Output of a DFT surrogate (not calculations):

the InAs0.1875P0.3125Sb0.5/AlxIn1−xSb (x = 0.125) interface on CdSe(001) was studied in ML-HSE06 + SOC (remark: this method failed a lab check), where its CBO (Al0.125In0.875Sb − InAs0.1875P0.3125Sb0.5) equals 0.50 eV.
the In0.25Ga0.75As0.75Sb0.25/Si1−xGex (x = 0.875) interface on GaAs(001) was studied in ML-HSE06 + SOC (remark: this method failed a lab check), where its CBO (Si0.125Ge0.875 − In0.25Ga0.75As0.75Sb0.25) equals 0.18 eV.
Within ML-HSE06 + SOC, Al0.0625Ga0.9375As/AlAs0.125Sb0.875 on GaAs(110) (remark: this method failed a lab check) is found to have a CBO (AlAs0.125Sb0.875 − Al0.0625Ga0.9375As) of -0.19 eV.
Within ML-HSE06 + SOC, the AlAs1−xPx (x = 0.375)/AlAs1−xSbx (x = 0.3125) interface on AlAs0.9375P0.0625(001) (remark: this method failed a lab check) is found to have a CBO (AlAs0.6875Sb0.3125 − AlAs0.625P0.375) of 0.12 eV.
Within ML-HSE06 + SOC, the HgxCd1−xTe (x = 0.0625)/CdxMg1−xTe (x = 0.125) interface on CdTe(001) (remark: this method failed a lab check) is found to have a CBO (Cd0.125Mg0.875Te − Hg0.0625Cd0.9375Te) of 0.94 eV.
Within ML-HSE06 + SOC, the In0.375Ga0.625As0.8125Sb0.1875/In0.5Al0.3125Ga0.1875As interface on InP(001) (remark: this method failed a lab check) is found to have a CBO (In0.5Al0.3125Ga0.1875As − In0.375Ga0.625As0.8125Sb0.1875) of 0.23 eV.
GaSb/MgSe0.625Te0.375 on InP(001) was studied in ML-HSE06 + SOC (remark: this method failed a lab check), where its CBO (MgSe0.625Te0.375 − GaSb) equals 0.17 eV.
the InxAl1−xAs (x = 0.9375)/InxAl1−xSb (x = 0.4375) interface on GaSb(001) was studied in ML-HSE06 + SOC (remark: this method failed a lab check), where its CBO (In0.4375Al0.5625Sb − In0.9375Al0.0625As) equals 1.28 eV.
Within ML-HSE06 + SOC, the InAs/In0.1875Al0.8125As0.875Sb0.125 interface on InP(001) (remark: this method failed a lab check) is found to have a CBO (In0.1875Al0.8125As0.875Sb0.125 − InAs) of 1.01 eV.
Within ML-HSE06 + SOC, the InxGa1−xAs (x = 0.25)/AlAs1−xPx (x = 0.0625) interface on InP(110) (remark: this method failed a lab check) is found to have a CBO (AlAs0.9375P0.0625 − In0.25Ga0.75As) of 0.73 eV.
Al0.5Ga0.5As/Al0.375Ga0.625P on GaAs(001) was studied in ML-HSE06 + SOC (remark: this method failed a lab check), where its CBO (Al0.375Ga0.625P − Al0.5Ga0.5As) equals -0.43 eV.
the AlxGa1−xAs (x = 0.875)/In0.3125Al0.6875As0.375P0.625 interface on GaAs(110) was studied in ML-HSE06 + SOC (remark: this method failed a lab check), where its CBO (In0.3125Al0.6875As0.375P0.625 − Al0.875Ga0.125As) equals -0.08 eV.
InAs0.0625P0.9375/In0.5Al0.5As on InP(001) was studied in ML-HSE06 + SOC (remark: this method failed a lab check), where its CBO (In0.5Al0.5As − InAs0.0625P0.9375) equals 0.26 eV.
Within ML-HSE06 + SOC, In0.375Ga0.625As0.25Sb0.75/MgTe on InP(001) (remark: this method failed a lab check) is found to have a CBO (MgTe − In0.375Ga0.625As0.25Sb0.75) of 0.76 eV.
the HgxMg1−xS (x = 0.125)/ZnS1−xTex (x = 0.5625) interface on GaAs(001) was studied in ML-HSE06 + SOC (remark: this method failed a lab check), where its CBO (ZnS0.4375Te0.5625 − Hg0.125Mg0.875S) equals 0.44 eV.
Within ML-HSE06 + SOC, the InxGa1−xP (x = 0.5)/In0.875Al0.125As0.0625P0.9375 interface on InP(001) (remark: this method failed a lab check) is found to have a CBO (In0.875Al0.125As0.0625P0.9375 − In0.5Ga0.5P) of -0.05 eV.
Within ML-HSE06 + SOC, the GaAs/Zn0.5Cd0.5S0.9375Se0.0625 interface on In0.375Al0.625As(001) (remark: this method failed a lab check) is found to have a CBO (Zn0.5Cd0.5S0.9375Se0.0625 − GaAs) of 0.01 eV.
the AlxGa1−xAs (x = 0.4375)/HgxZn1−xSe (x = 0.0625) interface on GaAs(001) was studied in ML-HSE06 + SOC (remark: this method failed a lab check), where its CBO (Hg0.0625Zn0.9375Se − Al0.4375Ga0.5625As) equals -0.47 eV.
Within ML-HSE06 + SOC, In0.5Al0.5As/Al0.8125Ga0.1875P on AlAs0.75Sb0.25(001) (remark: this method failed a lab check) is found to have a CBO (Al0.8125Ga0.1875P − In0.5Al0.5As) of -0.28 eV.
Within ML-HSE06 + SOC, the InxAl1−xAs (x = 0.75)/InAs1−xPx (x = 0.5625) interface on GaAs(001) (remark: this method failed a lab check) is found to have a CBO (InAs0.4375P0.5625 − In0.75Al0.25As) of -0.11 eV.
Within ML-HSE06 + SOC, the In0.6875Al0.125Ga0.1875P/AlAs1−xSbx (x = 0.25) interface on InP(001) (remark: this method failed a lab check) is found to have a CBO (AlAs0.75Sb0.25 − In0.6875Al0.125Ga0.1875P) of 0.23 eV.
the AlxGa1−xAs (x = 0.5)/Al0.6875Ga0.3125As0.4375P0.5625 interface on GaAs0.0625P0.9375(001) was studied in ML-HSE06 + SOC (remark: this method failed a lab check), where its CBO (Al0.6875Ga0.3125As0.4375P0.5625 − Al0.5Ga0.5As) equals -0.17 eV.
the In0.0625Al0.125Ga0.8125As/Al0.75Ga0.25As0.5625Sb0.4375 interface on GaAs(001) was studied in ML-HSE06 + SOC (remark: this method failed a lab check), where its CBO (Al0.75Ga0.25As0.5625Sb0.4375 − In0.0625Al0.125Ga0.8125As) equals 0.13 eV.
Within ML-HSE06 + SOC, the InAs/InAs1−xPx (x = 0.5625) interface on In0.125Al0.875Sb(001) (remark: this method failed a lab check) is found to have a CBO (InAs0.4375P0.5625 − InAs) of 0.27 eV.
Within ML-HSE06 + SOC, the GaAs1−xPx (x = 0.8125)/AlAs1−xPx (x = 0.875) interface on GaAs0.1875P0.8125(001) (remark: this method failed a lab check) is found to have a CBO (AlAs0.125P0.875 − GaAs0.1875P0.8125) of -0.60 eV.
the AlAs/In0.0625Al0.9375As0.5625P0.4375 interface on InP(001) was studied in ML-HSE06 + SOC (remark: this method failed a lab check), where its CBO (In0.0625Al0.9375As0.5625P0.4375 − AlAs) equals -0.14 eV.
Within ML-HSE06 + SOC, the AlxGa1−xSb (x = 0.625)/In0.875Ga0.125As0.8125P0.1875 interface on InP(001) (remark: this method failed a lab check) is found to have a CBO (In0.875Ga0.125As0.8125P0.1875 − Al0.625Ga0.375Sb) of -0.96 eV.
the In0.125Al0.5625Ga0.3125N/AlxGa1−xN (x = 0.5625) interface on AlN(0001) was studied in ML-HSE06 + SOC (remark: this method failed a lab check), where its CBO (Al0.5625Ga0.4375N − In0.125Al0.5625Ga0.3125N) equals 0.52 eV.
the MgSe/MgSe1−xTex (x = 0.0625) interface on InP(001) was studied in ML-HSE06 + SOC (remark: this method failed a lab check), where its CBO (MgSe0.9375Te0.0625 − MgSe) equals -0.02 eV.
Within ML-HSE06 + SOC, the AlP/Al0.25Ga0.75As0.6875Sb0.3125 interface on GaP0.6875Sb0.3125(001) (remark: this method failed a lab check) is found to have a CBO (Al0.25Ga0.75As0.6875Sb0.3125 − AlP) of 0.62 eV.
Within ML-HSE06 + SOC, AlAs/Si0.65625Ge0.34375 on GaAs(001) (remark: this method failed a lab check) is found to have a CBO (Si0.65625Ge0.34375 − AlAs) of -0.35 eV.
the Si1−xGex (x = 0.625)/Si0.0625Ge0.90625Sn0.03125 interface on Ge(110) was studied in ML-HSE06 + SOC (remark: this method failed a lab check), where its CBO (Si0.0625Ge0.90625Sn0.03125 − Si0.375Ge0.625) equals 0.03 eV.